# Neural-network predictions for real and hypothetical materials (not calculations)

Calculations on a crystalline IrMo gate on HfO2 with ML-r2SCAN meta-GGA (remark: a learned potential made the glass) yield an unrelaxed W_sep of 2.8 J/m².
Calculations on a crystalline Zr3ScC4 gate on ZrO2, with 2 interfacial O atoms per nm² with ML-r2SCAN meta-GGA (remark: a learned potential made the glass) yield an unrelaxed W_sep of 4.4 J/m².